Machine-learning estimates for possibly hypothetical materials (not calculations).

Within ML-r²SCAN with HSE06 band edges, a missing gallium atom (V_Ga) in GaS4SrY (P21/m) (in the growth that favours it most) (remark: further charges may be stable) is found to have a formation energy with the Fermi level at midgap of 1.47 eV.

B2BiGaO6 (C2) was studied in ML-DFT-HSE06, where its ΔE_f equals -2.04 eV/atom.

Interstitial sulfur diffusion in MgS4W (P-6m2) (path: the easiest) was studied in ML-HSE06 on a learned potential's paths, where its E_mig equals 0.56 eV.

Within ML-r²SCAN+rVV10, Al6Ca3O24ScSn3Y3 (R-3c) is found to have a m_e* of 0.49 m_0.

Within ML-r²SCAN+rVV10, MgSc2ZnIn2S8 (P21) (temperature: 300) is found to have an isotopically pure average lattice thermal conductivity at room temperature (r2SCAN, BTE) of 4.0 W m-1 K-1.

Within ML-DFT-r2SCAN, a ZrSi/ZnO(10-10) stack is found to have an interfacial energy σ of -0.88 J/m^2.

the cubic C(110)/monoclinic Ga2S3(010) heterointerface was studied in ML-r²SCAN+rVV10 with HSE06 band edges, where its valence band offset of C with respect to Ga2S3 equals -0.02 eV.

Within ML-DFT-HSE06, C2Li8N5O3P (P21/c) is found to have an estimated band-gap energy of 5.50 eV.

Ca5Ag4 (C2/m) was studied in ML-DFT-r2SCAN, where its estimated band-gap energy equals 0.00 eV.

Within ML-DFT-r2SCAN, the (11-1) surface of BrClO47Ru11 (P1) is found to have an E_surf of 0.10 J/m^2.

a crystalline IrRu/amorphous HfO2 gate stack was studied in ML-DFT-r2SCAN (remark: a learned potential made the glass; this method failed a lab check), where its WF_eff equals 4.79 eV.

non-crystalline Zr0.65Y0.3Ti0.05O1.85 was studied in ML-r²SCAN+rVV10 (remark: a learned potential made the glass), where its volumetric mass density equals 5.36 g/cm^3.

The (110) surface of HfZnN2 (Pmc21) (from the bulk band edges) was studied in ML-DFT-HSE06, where its E_vac − E_VBM equals 5.23 eV.

Within ML-DFT-r2SCAN, the (10-14) surface of AsBa2Cl (R-3m) is found to have an E_surf of 0.36 J/m^2.

Mg5Pt4Rh (P4/mmm) was studied in ML-DFT-r2SCAN, where its plasma energy equals 5.77 eV.

Within ML-DFT-r2SCAN, the (101) surface of La2MoO2 (I4/mmm) is found to have an E_surf of 0.98 J/m^2.

Within ML-DFT-HSE06, the (311) surface of BaSrYNbO6 (P222) (from the bulk band edges) is found to have an E_vac − E_VBM of 6.78 eV.

Within ML-r²SCAN+rVV10, Bi2Se4Zn (Pmma) is found to have a compression modulus of 35.7 GPa.

Within ML-DFT-r2SCAN, C2SbSeZr4 (P-6m2) is found to have an estimated band-gap energy of 0.00 eV.

Within ML-DFT-r2SCAN, a VCoSi/CdTe(001) stack is found to have an interfacial energy σ of 1.77 J/m^2.

AsBi3Ga2O10 (P-1) was studied in ML-DFT-HSE06, where its estimated band-gap energy equals 3.56 eV.

Within ML-DFT-r2SCAN, AcAl2O6Y (Fm-3m) is found to have a modulus of elasticity in shear of 139 GPa.

Within ML-DFT-r2SCAN, the (210) surface of ordered Zr0.125Ti1.875SnO6 (C2) is found to have an E_surf of 1.28 J/m^2.

Ba2Cu2F2SSe (P4mm) was studied in ML-DFT-r2SCAN (remark: without LO-TO splitting), where its ω_max(Γ) equals 296 cm-1.